Estimated by a model fitted to DFT

Task: estimate the ML-r2SCAN result for Ge migration by the interstitial mechanism in Si [Fd-3m] (diamond-cubic, charge +1).
Answer: migration enthalpy 0.75 eV

Q: What does ML-HSE06 give for Zr(Ga) diffusing via V(Ga), q = -2 in GaN [P63mc] (wurtzite)?
A: The diffusion barrier is 2.5 eV.

Q: What does surrogate HSE06 give for P(i)^+3 in HfZrO4 [Pc] (ordered ferroelectric)?
A: The migration barrier is 1.55 eV.

Q: What does ML-HSE06 give for Pd atom at an interstitial site [+2] in In0.5Ga0.5As, with In and Ga in alternate (001) planes (the real alloy is mostly random)?
A: The migration barrier is 0.59 eV.

Q: What does estimated HSE06 give for Fe_int [+1] in anatase TiO2?
A: The migration barrier is 0.77 eV.

Task: estimate the surrogate r2SCAN result for mobile interstitial Mn with charge +1 in GaSb [F-43m] (zinc-blende).
Answer: activation energy for migration 0.35 eV

Q: What does ML-HSE06 give for Hf_i in the +4 charge state in BeO [P63mc] (wurtzite)?
A: The migration energy is 2.85 eV.

Task: estimate the ML-estimated r2SCAN result for diffusing Se interstitials [+1] in zinc-blende ZnS.
Answer: hopping barrier for long-range diffusion 0.78 eV

Task: estimate the ML-estimated HSE06 result for interstitial vanadium diffusion in ordered crystalline InGaZnO4 [P2/m] (+2 charge state).
Answer: migration barrier 1.18 eV

Q: What does ML-estimated DFT (r2SCAN) give for interstitial vanadium diffusion in diamond-cubic C (+3 charge state)?
A: The migration barrier is 2.52 eV.

Q: What does surrogate r2SCAN give for interstitial W atoms carrying total charge +6 in litharge-type SnO?
A: The rate-limiting migration barrier is 1.56 eV.

Task: estimate the estimated HSE06 result for S in interstitial configuration with charge -2 in MgO (rock-salt).
Answer: migration barrier 1.82 eV